Surrogate-model predictions

[ML-predicted HSE06] sinoite (Si2N2O), single Sb atom replacing Si immediately neighbouring the H_i defect: neutral-state association energy = 3.79 eV
[ML-estimated r2SCAN] fluorite CaF2, substitutional Ga on the F sublattice diffusing with a F vacancy in the -1 charge state: migration enthalpy = 2.44 eV